Surrogate-model predictions

Formula	Symmetry	Case	Functional	Remark	Result
wurtzite ZnO	-	Cu on Zn's site next to interstitial Cr	ML-predicted HSE06	shallow levels aren't counted	ε(+3/+2) above the valence band maximum 0.54 eV
wurtzite AlN	P63mc	Mg_Al-Re_Al pair	ML-estimated HSE06	shallow levels aren't counted	ε(+1/0) referenced to the valence band edge 2.63 eV